Machine-learning estimates for possibly hypothetical materials

ML-HSE06+SOC run on GaAs0.25P0.75/InAs0.25P0.75 on GaAs(110) (remark: this method failed a lab check) finished: conduction band offset E_c(InAs₀.₂₅P₀.₇₅) − E_c(GaAs₀.₂₅P₀.₇₅) = -0.4 eV
ML-HSE06+SOC run on InₓAl₁₋ₓP (x = 0.875)/InₓGa₁₋ₓAs (x = 0.5625) heterostructure (substrate: InP(110)) (remark: this method failed a lab check) finished: conduction band offset E_c(In₀.₅₆₂₅Ga₀.₄₃₇₅As) − E_c(In₀.₈₇₅Al₀.₁₂₅P) = -0.4 eV
ML-HSE06+SOC run on GaAs/ZnS0.375Se0.25Te0.375 on Ge(110) (remark: this method failed a lab check) finished: conduction band offset E_c(ZnS₀.₃₇₅Se₀.₂₅Te₀.₃₇₅) − E_c(GaAs) = 0.3 eV
ML-HSE06+SOC run on GaN/Mg₀.₂₅Cd₀.₂₅Zn₀.₅O heterostructure (substrate: Al₀.₄₃₇₅Ga₀.₅₆₂₅N(0001)) (remark: this method failed a lab check) finished: conduction band offset E_c(Mg₀.₂₅Cd₀.₂₅Zn₀.₅O) − E_c(GaN) = -0.7 eV
ML-HSE06+SOC run on Zn0.5625Cd0.4375Se/MgS on InP(001) (remark: this method failed a lab check) finished: conduction band offset E_c(MgS) − E_c(Zn₀.₅₆₂₅Cd₀.₄₃₇₅Se) = 1.1 eV
ML-HSE06+SOC run on GaAs0.875P0.125/In0.5Al0.5P on InP(110) (remark: this method failed a lab check) finished: conduction band offset E_c(In₀.₅Al₀.₅P) − E_c(GaAs₀.₈₇₅P₀.₁₂₅) = 0.5 eV
ML-HSE06+SOC run on Zn0.375Cd0.625S0.6875Te0.3125/In0.5Al0.4375Ga0.0625As on InP(110) (remark: this method failed a lab check) finished: conduction band offset E_c(In₀.₅Al₀.₄₃₇₅Ga₀.₀₆₂₅As) − E_c(Zn₀.₃₇₅Cd₀.₆₂₅S₀.₆₈₇₅Te₀.₃₁₂₅) = 0.2 eV
ML-HSE06+SOC run on Si₁₋ₓGeₓ (x = 0.125)/Si₁₋ₓGeₓ (x = 0.5) heterostructure (substrate: Si₀.₂₅Ge₀.₇₅(001)) (remark: this method failed a lab check) finished: conduction band offset E_c(Si₀.₅Ge₀.₅) − E_c(Si₀.₈₇₅Ge₀.₁₂₅) = 0.3 eV
ML-HSE06+SOC run on Cd0.0625Mg0.9375Se/In0.125Al0.8125Ga0.0625As0.4375Sb0.5625 on Cd0.0625Mg0.9375Se(110) (remark: this method failed a lab check) finished: conduction band offset E_c(In₀.₁₂₅Al₀.₈₁₂₅Ga₀.₀₆₂₅As₀.₄₃₇₅Sb₀.₅₆₂₅) − E_c(Cd₀.₀₆₂₅Mg₀.₉₃₇₅Se) = 0.2 eV
ML-HSE06+SOC run on CdS₁₋ₓTeₓ (x = 0.75)/HgₓCd₁₋ₓTe (x = 0.4375) heterostructure (substrate: CdTe(001)) (remark: this method failed a lab check) finished: conduction band offset E_c(Hg₀.₄₃₇₅Cd₀.₅₆₂₅Te) − E_c(CdS₀.₂₅Te₀.₇₅) = -0.3 eV
ML-HSE06+SOC run on ZnₓCd₁₋ₓS (x = 0.5625)/MgSe heterostructure (substrate: MgS₀.₆₈₇₅Se₀.₃₁₂₅(001)) (remark: this method failed a lab check) finished: conduction band offset E_c(MgSe) − E_c(Zn₀.₅₆₂₅Cd₀.₄₃₇₅S) = 0.8 eV
ML-HSE06+SOC run on GaAs₁₋ₓSbₓ (x = 0.9375)/AlAs₁₋ₓSbₓ (x = 0.5) heterostructure (substrate: InAs(110)) (remark: this method failed a lab check) finished: conduction band offset E_c(AlAs₀.₅Sb₀.₅) − E_c(GaAs₀.₀₆₂₅Sb₀.₉₃₇₅) = 0.3 eV
ML-HSE06+SOC run on In₀.₉₃₇₅Al₀.₀₆₂₅As₀.₅₆₂₅P₀.₄₃₇₅/CdₓMg₁₋ₓSe (x = 0.3125) heterostructure (substrate: GaSb(001)) (remark: this method failed a lab check) finished: conduction band offset E_c(Cd₀.₃₁₂₅Mg₀.₆₈₇₅Se) − E_c(In₀.₉₃₇₅Al₀.₀₆₂₅As₀.₅₆₂₅P₀.₄₃₇₅) = 0.7 eV
ML-HSE06+SOC run on In0.125Ga0.875P/GaAs0.3125P0.6875 on GaP(001) (remark: this method failed a lab check) finished: conduction band offset E_c(GaAs₀.₃₁₂₅P₀.₆₈₇₅) − E_c(In₀.₁₂₅Ga₀.₈₇₅P) = 0.0 eV
ML-HSE06+SOC run on In0.0625Ga0.9375P0.1875Sb0.8125/CdSe on GaSb(001) (remark: this method failed a lab check) finished: conduction band offset E_c(CdSe) − E_c(In₀.₀₆₂₅Ga₀.₉₃₇₅P₀.₁₈₇₅Sb₀.₈₁₂₅) = -0.4 eV
ML-HSE06+SOC run on GaSb/In₀.₁₂₅Al₀.₃₇₅Ga₀.₅Sb heterostructure (substrate: In₀.₂₅Al₀.₇₅Sb(001)) (remark: this method failed a lab check) finished: conduction band offset E_c(In₀.₁₂₅Al₀.₃₇₅Ga₀.₅Sb) − E_c(GaSb) = 0.3 eV